Learned estimates of DFT results for known or invented materials

| crystal | symmetry | system | theory | remark | result |
|---|---|---|---|---|---|
| Ba4AsBr5 | Immm, no. 71 | (011) facet | ML-r²SCAN | - | VBM depth below vacuum 4.15 eV |
| Na3YNb3SeBrCl12 | C2/c | - | ML-r2SCAN+rVV10 | - | CBM effective mass 10.6 m₀ |
| a-Hf0.8Si0.2O1.71N0.19 on 4H-SiC | - | - | ML-r2SCAN with hybrid band edges | a learned potential made the glass; this method failed a lab check | ΔEc (Hf0.8Si0.2O1.71N0.19 relative to 4H-SiC) 1.00 eV |
| scandium oxyorthosilicate | P21/c, no. 14 | Cu at an interstitial site | an ML model of the study of a defect (r2SCAN, against HSE06's band edges) | further charges may be stable | defect formation energy E_f (EF at midgap, most favorable chemical potentials) 2.65 eV |
| ordered GaSb0.125P0.875 | F-43m, no. 216 | migration of the Ga interstitial, ion charge: 3, path: the easiest | ML-HSE06 on a learned potential's paths | - | E_mig 0.77 eV |
| In2S3 | Ia-3 | Mg on In's site | ML-PBE0 | further charges may be stable | trap level Et − Ev (0/-1) 0.36 eV |
| NiCaSi | I41md, no. 109 | - | ML-PBEsol+SOC | - | bulk resistivity at room temperature 36.9 μΩ cm |
| GaNb5Ge3 | P63/mcm, no. 193 | (10-10) facet | an ML model of the study of adsorption in HSE06+D4 (starting from r2SCAN's structures) | - | energy of adsorption of oxygen from D4-corrected HSE06 -1.90 eV |
| Cu3Sn(021)/InS(010) stack | - | - | ML-r2SCAN+rVV10 | this method failed a lab check | ideal work of separation 1.19 J/m2 |
| Ni5Sr3Ba2Ge10 | P312, no. 149 | - | ML-r2SCAN, quasi-harmonic to first order | - | r2SCAN-calculated average linear thermal expansivity at room temperature 13.3 ppm/K |
| Hf3AlN(001)/Sm(0001) stack | - | - | ML-r2SCAN+rVV10 | this method failed a lab check | ideal work of separation 2.63 J/m2 |
| Mo8Co2Ta9 | P-3m1, no. 164 | (10-14) facet | ML-r²SCAN | - | workfunction 4.19 eV |